Estimated by a model fitted to DFT

When Cr_i with charge 0 in BN (hexagonal) is calculated with ML-predicted HSE06, the diffusion barrier is 0.16 eV. When a complex of F on the N site and a Nb atom occupying a Ga site in wurtzite GaN (P63mc) is calculated with ML-estimated HSE06, the fixed-charge binding energy (q = 0) is 0.91 eV. We ran ML-r2SCAN on interstitial Cr, q = +1 in WSe2 (bulk 2H) and found that its long-range migration barrier is 1.05 eV. We ran surrogate HSE06 on a complex of the Be-on-Al substitution and the Fe_i defect at nearest-neighbour separation in wurtzite AlN (P63mc) and found that its binding energy of the pair in charge state -1 is 0.45 eV. We ran ML-HSE06 on the O_Si-P_O complex in α-quartz SiO2 and found that its pair binding energy for a Fermi level at the conduction band's bottom is 1.36 eV. We ran surrogate HSE06 on the first-neighbour pair formed by Ni at an interstitial site and Y on the La sublattice in hexagonal La2O3 (remark: shallow levels aren't counted) and found that its transition level above valence band (-1/-2) is 5.05 eV. When the Cl_O-Cl_O pair in MgO (Fm-3m) is calculated with ML-estimated HSE06, the binding energy (positive if they attract) (Cl_O(+1) + Cl_O(+1) → Cl_O–Cl_O(+2)) is -0.25 eV. When a nearest-neighbor pair of an extra, interstitial Be atom and In in place of one Zn atom in wurtzite ZnO is calculated with ML-predicted HSE06 (remark: shallow levels aren't counted), the ε(+3/+1) measured down from the conduction band edge is 0.26 eV. When the Ag_C-Cu_i complex in 4H-SiC is calculated with estimated HSE06, the binding energy with the Fermi level at the conduction band's bottom is 1.27 eV. When Cd_Hf with a neighbouring V_Hf with charge -6 in monoclinic HfO2 is calculated with surrogate r2SCAN, the migration barrier is 2.32 eV. When interstitial Cu next to interstitial O in bixbyite In2O3 (Ia-3) is calculated with ML-HSE06 (remark: shallow levels aren't counted), the transition level above valence band (+2/+1) is 1.31 eV. When substitutional Be on the Hf site and an interstitial Co atom side by side in HfSiO4 (I41/amd) is calculated with surrogate HSE06, the binding energy of the -3 complex is 0.25 eV. When mobile interstitial Ba with charge +2 in α-Al2O3 is calculated with surrogate r2SCAN, the kinetic barrier to long-range diffusion is 3.39 eV. When interstitial Mn diffusion in BAs (F-43m) (zinc-blende, charge -1) is calculated with estimated r2SCAN, the migration barrier is 1.43 eV. When a nearest-neighbor pair of Sc at a Sn site and B at a Sn site in cassiterite (SnO2) is calculated with ML-HSE06, the fixed-charge binding energy (q = -2) is -0.13 eV. When In on Zr's site next to N on O's site in baddeleyite (ZrO2) is calculated with ML-predicted HSE06 (remark: shallow levels aren't counted), the +1/-2 level relative to the VBM is 2.14 eV. We ran surrogate HSE06 on a complex of a single Li interstitial and one S atom in place of a host Si atom at nearest-neighbour separation in diamond cubic Si (Fd-3m) (remark: shallow levels aren't counted) and found that its +2/+1 ionization level above the VBM is 0.06 eV. We ran surrogate HSE06 on a Ca_Ga substitution paired with sodium replacing a gallium atom in β-Ga2O3 (remark: shallow levels aren't counted) and found that its -2/-3 level relative to the VBM is 2.09 eV. When Ga(i), q = +3 in LiTaO3 (R3c) (rhombohedral) is calculated with estimated r2SCAN, the activation energy for migration is 1.89 eV. When Cu on the Ti sublattice adjacent to Se occupying one O site in anatase TiO2 (I41/amd) is calculated with surrogate HSE06, the binding energy (positive if they attract) (between neutral defects) is 2.58 eV. We ran surrogate HSE06 on the Ga_Ge-Y_Ge complex in rutile GeO2 (P42/mnm) and found that its Fermi-level-dependent binding energy at mid-gap is -0.4 eV. When Al substituting for In next to Ag at a site normally held by In in cubic InP (F-43m) is calculated with ML-HSE06, the complex binding energy for total charge -2 is -0.01 eV. We ran ML-estimated HSE06 on a complex of a Ta_La substitution and an extra, interstitial chlorine atom in rhombohedral LaAlO3 (remark: shallow levels aren't counted) and found that its thermodynamic +3/+2 level above the valence band is 1.83 eV. We ran surrogate HSE06 on C on O's site next to C on Y's site in C-type Y2O3 (remark: shallow levels aren't counted) and found that its transition level above valence band (+5/+3) is 2.22 eV.